Neural-network predictions.

C$_{10}$F$_{12}$Br$_{10}$Se$_{8}$(010) surface [P-1, triclinic], from the bulk band edges | ML-r2SCAN+rVV10 | E$_{vac}$ − E$_{VBM}$: 5.89 eV